Estimated by a model fitted to DFT

1. Pd4S(110)/PtSi(011) stack: ML-estimated r2SCAN+rVV10 separation work 3.7 J m-2
2. Mo3Si(110)/fcc Co(110) stack: ML-estimated r2SCAN+rVV10 separation work 5.04 J m-2
3. SrMg(110)/NbGe2(10-10) stack: ML-estimated r2SCAN+rVV10 separation work 1.97 J m-2
4. Pm-3m ZrRh3(111) on R-3c GaF3(0001): ML-estimated r2SCAN+rVV10 (remark: this method failed a lab check: work of separation) separation work 2.17 J m-2
5. Cmcm BaPd(010) on C2/m Al2O3(100): ML-estimated r2SCAN+rVV10 (remark: this method failed a lab check: work of separation) separation work 0.47 J m-2
6. LaH2(111)/TiSi2(010) (Cmcm) stack: ML-estimated r2SCAN+rVV10 separation work 2.38 J m-2
7. SrMg(110)/MgRh2O4(100) stack: ML-estimated r2SCAN+rVV10 (remark: this method failed a lab check: work of separation) separation work 4.65 J m-2
8. HfH2(101)/ZrB2(10-11) stack: ML-estimated r2SCAN+rVV10 separation work 3.03 J m-2
9. TeO3(01-12)/Y2Ti2O7(100) stack: ML-estimated r2SCAN+rVV10 separation work 2.25 J m-2
10. In(101)/Lu2O3(110) stack: ML-estimated r2SCAN+rVV10 (remark: this method failed a lab check: work of separation) separation work 0.88 J m-2
11. BiOBr(001)/AgScSe2(10-12) stack: ML-estimated r2SCAN+rVV10 separation work 0.35 J m-2
12. YPt2(100)/Sb2Te(0001) stack: ML-estimated r2SCAN+rVV10 separation work 1.72 J m-2
13. P21 HfZrO4(001) [ferroelectric hafnia (100)] on Fm-3m Rb2Te(110): ML-estimated r2SCAN+rVV10 separation work 0.52 J m-2
14. Pb(100)/Ti5Si3(10-10) stack: ML-estimated r2SCAN+rVV10 separation work 2.13 J m-2
15. MgB2(10-10)/Cu(110) stack: ML-estimated r2SCAN+rVV10 separation work 3.91 J m-2
16. Nb5Te4(100)/YB12(100) stack: ML-estimated r2SCAN+rVV10 separation work 0.91 J m-2
17. Ti3AlC(111)/tetragonal MoO2(100) stack: ML-estimated r2SCAN+rVV10 separation work 3.87 J m-2
18. TaSi2(10-11)/ZnO2H2(001) stack: ML-estimated r2SCAN+rVV10 (remark: this method failed a lab check: work of separation) separation work 1.54 J m-2
19. Ba2Nb5O9(001)/Mo3Ga(110) stack: ML-estimated r2SCAN+rVV10 separation work 2.46 J m-2
20. ZrB12(110)/ScNbO4(110) stack: ML-estimated r2SCAN+rVV10 (remark: this method failed a lab check: work of separation) separation work 1.96 J m-2
21. triclinic HfZrO4(101) [baddeleyite (-101)]/SrCaSn(100) stack: ML-estimated r2SCAN+rVV10 separation work 1.27 J m-2
22. ZrRu(111)/SrIn2P2(0001) stack: ML-estimated r2SCAN+rVV10 (remark: this method failed a lab check: work of separation) separation work 3.32 J m-2
23. HfMo2(110)/WSi2(001) stack: ML-estimated r2SCAN+rVV10 separation work 4.65 J m-2
24. Cu(111)/TiSi2(021) (Cmcm) stack: ML-estimated r2SCAN+rVV10 separation work 2.89 J m-2